Rough figures, taken from calculations and perturbed at random

monoclinic HfO2 (space group P21/c), La on Hf's site next to interstitial Cu by approximate HSE06 → binding energy of the complex (positive means attraction) for (La(Hf)-Cu(i)) (q = +1) from La(Hf) (q = -1) + Cu(i) (q = +2) 0.72 eV
α-Al2O3 (space group R-3c), Hf on Al's site next to Si on Al's site by approximate HSE06 → binding energy of the complex (positive means attraction) for (Hf(Al)-Si(Al)) (q = -2) from Hf(Al) (q = -1) + Si(Al) (q = -1) 2.33 eV